Estimated by a model fitted to DFT

Crystal, Functional, Remark, Separation work [J/m²]
tetragonal LuPO4 (100) on a zircon-type HfSiO4 (100) substrate, ML-r²SCAN+rVV10, -, 2.36
tetragonal CuAl2 (211) on an orthorhombic Cu2SnTe3 (010) substrate, ML-r²SCAN+rVV10, -, 1.07
hexagonal Ti2GaC (0001) on a cubic ScSe (100) substrate, ML-r²SCAN+rVV10, -, 2.53
cubic YP (100) on an orthorhombic BaPd (010) substrate, ML-r²SCAN+rVV10, -, 0.76
I4/mmm In(110) on Pmmn Cu3Ge(001), ML-r²SCAN+rVV10, -, 1.69
tetragonal Hf2Si (001) on a tetragonal K2MgH4 (001) substrate, ML-r²SCAN+rVV10, this method failed a lab check: work of separation, 0.61
F-43m GaAs(100) on P-4m2 AlInAs2(112) [zincblende (110)], ML-r²SCAN+rVV10, -, 1.04
thortveitite-type Lu2Si2O7 (110) on a monoclinic Gd3BiO3 (20-1) substrate, ML-r²SCAN+rVV10, -, 1.38
I41/amd Sn(100) on Pm-3m ThRh3(111), ML-r²SCAN+rVV10, -, 3.08
P4/mmm MnGa(001) on Pa-3 PdAs2(110), ML-r²SCAN+rVV10, -, 2.83
orthorhombic ScGe2 (021) on a cubic LaRu2 (110) substrate, ML-r²SCAN+rVV10, -, 3.45
bct Pa (101) on an orthorhombic Ti6Ge5 (110) substrate, ML-r²SCAN+rVV10, -, 3.49
B2 HoRh (110) on a tetragonal CuGaS2 (101) substrate, ML-r²SCAN+rVV10, this method failed a lab check: work of separation, 2.24
orthorhombic Sr3Sn2O7 (100) on a trigonal CaZn2As2 (10-11) substrate, ML-r²SCAN+rVV10, -, 0.87
Pm-3m RbCaF3(110) on Pbam Bi2Al4O9(010), ML-r²SCAN+rVV10, -, 0.29
tetragonal FePd (001) on an orthorhombic In4Te3 (010) substrate, ML-r²SCAN+rVV10, this method failed a lab check: work of separation, 1.18
rock-salt InTe (100) on a cubic Sc2O3 (100) substrate, ML-r²SCAN+rVV10, this method failed a lab check: work of separation, 0.85
tetragonal Bi2O2Se (103) on a trigonal MgBe2N2 (0001) substrate, ML-r²SCAN+rVV10, -, 0.76
B2 HoRh (100) on an orthorhombic CaH2 (100) substrate, ML-r²SCAN+rVV10, this method failed a lab check: work of separation, 2.2
CsCl-type YbIn (110) on a cubic RuSi (110) substrate, ML-r²SCAN+rVV10, this method failed a lab check: work of separation, 2.85
rutile IrO2 (110) on a L12 NbIr3 (100) substrate, ML-r²SCAN+rVV10, -, 4.03
cubic ZrRh3 (100) on a cubic ScPtSb (100) substrate, ML-r²SCAN+rVV10, this method failed a lab check: work of separation, 3.08
cubic ScAl3 (110) on a cubic Laves phase HfMo2 (100) substrate, ML-r²SCAN+rVV10, -, 3.75
hexagonal ScB2 (10-11) on a rhombohedral NiBr2 (0001) substrate, ML-r²SCAN+rVV10, this method failed a lab check: work of separation, 0.54